Estimated by a model fitted to DFT

crystal; case; method; remark; result
monoclinic HfO2; Se occupying one O site immediately neighbouring Al occupying one Hf site; surrogate HSE06; shallow levels aren't counted; +7/+5 thermodynamic level (from VBM) 0.54 eV
α-Al2O3; substitutional Sc on the Al site in the first coordination shell of a single Ge atom replacing Al; surrogate HSE06; shallow levels aren't counted; location of ε(+1/-1) above the valence band edge 5.53 eV